# Output of a DFT surrogate for materials that may not exist

When ScCo on GaN(000-1) is calculated with ML-DFT-r2SCAN, the specific interface energy γi is 0.83 J m-2. When a chlorine interstitial in cubic Ag₃Sn₂Ge₃P₆ (I-43m, No. 217) (at the allowed chemical potentials that minimize its formation energy) is calculated with ML-r²SCAN with HSE06 band edges (remark: further charges may be stable), the energy of defect formation with the Fermi level at the gap centre is 2.04 eV. When monoclinic Rh₈HgSi₃ (001) (Pm, No. 6) is calculated with ML-DFT-r2SCAN, the surface energy γ is 1.55 J m-2. We ran ML-DFT-r2SCAN on orthorhombic Sc₃Ag₄Zn₄ (Immm, No. 71) and found that its Drude plasma frequency is 4.29 eV. We ran an ML model of a dielectric-dependent hybrid + SOC on the KTa₀.₅Nb₀.₅O₃/PbTiO₃ interface on SrTiO₃(001) (remark: this method failed a lab check) and found that its valence band offset (KTa₀.₅Nb₀.₅O₃ relative to PbTiO₃) is -1.24 eV. We ran ML-DFT-HSE06 on monoclinic TaV₂O₄ (010) (P2₁/c, No. 14) (from the bulk band edges) and found that its E_vac − E_VBM is 3.96 eV. When a film of Hf(10-10) on NaBr(100) is calculated with ML-r²SCAN+rVV10 with HSE06 band edges (remark: this method failed a lab check), the Schottky barrier height for electrons is 0.93 eV. When glassy Li₂O-HfO₂-ZrO₂ (36.1 mol% Li₂O and 25.9 mol% ZrO₂, balance HfO₂) is calculated with ML-r²SCAN+rVV10 (remark: a learned potential made the glass), the material density is 5.81 g/cc. When glassy Se₆₂Sb₂₃Ta₁₅ is calculated with ML-r²SCAN+rVV10 (remark: a learned potential made the glass), the material density is 5.86 g/cc. We ran ML-r²SCAN+rVV10 on glassy P₂O₅-doped HfO₂ (23.5 mol% P₂O₅) (remark: a learned potential made the glass) and found that its Young modulus is 92 GPa. When the In₀.₄₃₇₅Al₀.₅₆₂₅As₀.₃₇₅Sb₀.₆₂₅/Al₀.₀₆₂₅Ga₀.₉₃₇₅As₀.₂₅Sb₀.₇₅ interface on InP(001) is calculated with ML-HSE06 + SOC (remark: this method failed a lab check), the conduction band offset (Al₀.₀₆₂₅Ga₀.₉₃₇₅As₀.₂₅Sb₀.₇₅ relative to In₀.₄₃₇₅Al₀.₅₆₂₅As₀.₃₇₅Sb₀.₆₂₅) is -0.17 eV. When glassy S₆₇Se₂₀Ge₁₀As₃ is calculated with ML-DFT-HSE06 (remark: a learned potential made the glass), the estimated band gap excluding tail states is 2.91 eV. When CuPd(110) on a WSi₂(101) substrate is calculated with ML-r²SCAN+rVV10 (remark: this method failed a lab check), the interface separation energy is 3.79 J m-2. When CoPt on amorphous HfO2 is calculated with ML-DFT-r2SCAN (remark: a learned potential made the glass), the unrelaxed work of adhesion is 1.79 J m-2. When the (10-11) surface of Sc2MnMg3 (R-3m) is calculated with ML-DFT-r2SCAN, the surface energy γ is 1.12 J m-2. We ran ML-DFT-r2SCAN on AlTa2O6 (P42/mnm) and found that its K0 is 261 GPa. When orthorhombic Mg₂Cu₂Bi (010) (Cmmm, No. 65) is calculated with ML-r²SCAN+rVV10, the surface energy γ is 0.66 J m-2. When triclinic Cs₂Mg(TeO₄)₂ (P-1, No. 2) is calculated with ML-DFT-r2SCAN, the formation energy is -1.59 eV per atom. When Sn2SeI2 (P-1) is calculated with ML-r²SCAN+rVV10 (remark: without LO-TO splitting), the highest Γ-point phonon frequency is 172 cm⁻¹. When Pb3SiTe3S (R3m) (temperature: 300) is calculated with ML-r²SCAN+rVV10, the mean κ_lat at room temperature with no phonon–isotope scattering (r2SCAN phonon BTE) is 0.82 W/m-K. When orthorhombic Ti₇Ge₃O₂₀ (Cmmm, No. 65) is calculated with ML-DFT-r2SCAN, the electronic dielectric constant is 6.03. When tetragonal Sr₆Ca₂YO₉ (100) (P4₂mc, No. 105) is calculated with ML-DFT-r2SCAN, the workfunction is 2.79 eV. When C on O's site in AlTaWO7 (P1) is calculated with ML-r²SCAN with HSE06 band edges (remark: further charges may be stable), the (0/−) thermodynamic transition level above the valence band edge is 2.88 eV. When triclinic La₈Cu₂In (100) (P1, No. 1) is calculated with ML-DFT-r2SCAN, the workfunction is 2.81 eV.